Surrogate-model predictions

surrogate HSE06 hybrid DFT gives the Mo-vacancy pair (Mo_{Hf}–V_{O}) in ferroelectric orthorhombic hafnium dioxide a binding energy (positive if they attract) (Mo_Hf(0) + v_O(0) → Mo_Hf–v_O(0)) of 0.87 eV.
ML-HSE06 hybrid DFT gives the Na-vacancy pair (Na_{Si}–V_{Hf}) in hafnon (hafnium orthosilicate) a binding energy (positive if they attract) (Fermi level at the valence band's top) of 1.79 eV.
ML-estimated HSE06 hybrid DFT gives the Cl-Mn pair (Cl_{i}–Mn_{i}) in silicon-I a binding energy (positive if they attract) (Cl_i(+1) + Mn_i(+1) → Cl_i–Mn_i(+2)) of 0.53 eV.
surrogate HSE06 hybrid DFT predicts that the Be-F pair (Be_{Ga}–F_{As}) in zinc blende gallium(III) arsenide has a binding energy (positive if they attract) (Fermi level at the conduction band's bottom) of 0.41 eV.
ML-HSE06 hybrid DFT gives the vacancy-Be pair (V_{O}–Be_{i}) in α-aluminium oxide (#167) a binding energy (positive if they attract) (between neutral defects) of 1.52 eV.
estimated HSE06 hybrid DFT gives the Li-S pair (Li_{Zn}–S_{Se}) in sphalerite zinc(II) selenide a binding energy (positive if they attract) (between neutral defects) of 0.18 eV.
ML-predicted HSE06 hybrid DFT gives Ba on Sn's site next to Y on Sn's site in rutile SnO2 (P42/mnm) a binding energy (positive if they attract) (Ba_Sn(-2) + Y_Sn(-1) → Ba_Sn–Y_Sn(-3)) of -0.64 eV.
estimated HSE06 hybrid DFT gives the C-S pair (C_{O}–S_{O}) in bixbyite indium sesquioxide a binding energy (positive if they attract) (C_O(+6) + S_O(+2) → C_O–S_O(+8)) of -2.28 eV.